Every entry in this file is a machine-learned estimate of what the listed functional would return, not a calculated or measured result. Some random noise has been added.

At the estimated r2SCAN+rVV10 level, the relaxed film-substrate work of separation for Ta-terminated aluminium diboride-structured TaB2(0001) coated with Pb(001), with 1.2e15 oxygen atoms per square centimetre at the boundary (remark: this method has passed no lab check, and failed one on pairs that react) is 0.65 J/m².
In the estimated r2SCAN description of a substitutional tin atom at the boundary between SiGe(100) and a film of Ta2Si (remark: an idealized interface), the segregation energy (energy change on moving the dopant from inside the semiconductor to its most stable interface site) is 0.45 eV.
Our estimated r2SCAN estimate of the segregation energy (negative when the best interface site is more stable than a site inside the semiconductor) for one tungsten atom in an interstitial position at the buried interface of Ti3Ga-covered Si(111) (remark: an idealized interface) is about -1.82 eV.
Estimated HSE06 puts the association energy for neutral defects (positive if bound) for the C_i–Au_Zr complex in monoclinic ZrO2 at 1.9 eV.
The table lists the estimated HSE06 pairing energy for neutral defects (positive means attraction) for the Te$_{\mathrm{Si}}$–W$_{\mathrm{i}}$ complex in silicon-I as 0.2 eV.
Evaluating the relaxed work of adhesion for Al3Sc(111)/Al-terminated 211 MAX-structured Ta2AlC(0001) with 0.81 ML of boron between film and substrate (remark: not checked against measurements) with estimated r2SCAN gives 2.2 J/m².
Result for Te on S's site next to Y on Zn's site in zinc-blende ZnS (F-43m), estimated HSE06 level, binding energy (positive means attraction) for neutral defects: 0.17 eV.
Modelling Ge containing interstitial copper attached to a vacancy whose nearest neighbours include one Ga (remark: all defects neutral) with estimated HSE06, one finds that the interstitial-to-cluster binding energy is about 3.1 eV.
Within the estimated r2SCAN approximation, the relaxed work of adhesion for the Au(111)/α-MoB-structured MoB(112) junction incorporating carbon impurities at 8.7e14 cm⁻² (remark: not checked against measurements) takes the value 0.9 J/m².
Within estimated HSE06, the pair binding energy (neutral pair from neutral constituents, positive means attraction) for zinc at an interstitial site next to vanadium at an interstitial site in diamond cubic silicon (#227) comes to about 1.1 eV.
Our estimated r2SCAN estimate of the work of adhesion (energy per area to part the interface into relaxed surfaces, leaving the impurity where the energy is lower) for the Al(111)/N-terminated antiperovskite-structured Ti3AlN(001) junction incorporating fluorine at an areal density of 5.9 nm^-2 (remark: not checked against measurements) is 0.7 J/m².
Based on estimated r2SCAN+rVV10, the relaxed work of separation for the Ag(001)/Al2O3(0001) (corundum type) interface after the addition of oxygen impurities at 4.1e14 cm⁻² (remark: this method failed a lab check: a work of adhesion's change between two substrates) is estimated at 1.6 J/m².
For reference, the estimated r2SCAN+rVV10 relaxed film-substrate work of separation for SiO2(001) (α-cristobalite type) covered first with 6.3 atoms/nm² of sulfur and then with TiN(001) (remark: this method failed a lab check: a work of adhesion's change between two substrates) is 1.3 J/m².
Note on the interface between Bi(0001) and rock salt-structured VC(001) containing boron impurities at 8.8e14 cm⁻² (remark: not checked against measurements): relaxed separation work with estimated r2SCAN is 0.6 J/m².
The estimated r2SCAN segregation energy (minimum dopant energy over interface sites minus its energy within the semiconductor) for boron occupying one Si site at the boundary between Si(100) and a film of LaZn4 (remark: an idealized interface) is -0.74 eV.
For an interface holding sulfur at an areal density of 12.5 nm^-2 between Al(111) and TiSi-terminated Mn5Si3-structured Ti5Si3(0001) (remark: this method has passed no lab check, and failed one on pairs that react), we find the estimated r2SCAN+rVV10 interfacial work of separation to be 2.1 J/m².
Based on estimated HSE06, the binding energy of the complex for neutral defects (energy cost of separating the pair) for interstitial zirconium complexed with interstitial sodium (Zr$_{\mathrm{i}}$–Na$_{\mathrm{i}}$) in cubic zinc(II) selenide is estimated at 0.98 eV.
Checked the estimated r2SCAN segregation energy per dopant atom for the Sr/Ge(100) heterointerface hosting chromium at an interstitial site (remark: an idealized interface) and got about -3.41 eV.
